1. Al5CuRh6 (space group Cmmm): ML-DFT (r2SCAN) bulk modulus 214 GPa
2. cuprite Cu2O(110) on top of orthorhombic Sb2S3(100): ML-r²SCAN+rVV10 interfacial dipole energy 0.09 eV
3. ZrGeTe3 (space group Pnma): ML-GW (G0W0 from r²SCAN) estimated band gap including spin-orbit coupling 0.67 eV
4. amorphous Ge32As11S57 (at.%): ML-r²SCAN+rVV10 (remark: a learned potential made the glass) average atomic coordination 2.7
5. NbSb2Si2Ti (space group P3): ML-DFT (r2SCAN) density 6.44 g cm⁻³
6. Ge13H10N2O6S (space group P-1): ML-r²SCAN+rVV10 energy separation between the two highest valence bands 0.112 eV
7. CaPt4Ge2 (space group P42/mnm): ML-DFT (r2SCAN) absorptive part of the interband relative permittivity at 1.5 eV 24.0
8. GeLaPPd (space group P4/nmm): ML-DFT (r2SCAN) σ_abs/V for a small spherical nanoparticle in water at λ = 400–700 nm 14.4 μm²/μm³
9. C6H2O2N4F9Rh2 (space group C2): ML-HSE06+D3 density 2.98 g cm⁻³
10. AlMg2Rh3 (space group P-3m1): ML-DFT (r2SCAN) Debye temperature 459 K
11. NNa2 (space group I4_1/amd): ML-DFT (r2SCAN) elastic stiffness constant C44 6.9 GPa
12. Li2Ga2Sn21Ge4 (space group Fdd2): ML-DFT (r2SCAN) max. energy harvesting FoM 0.26 GPa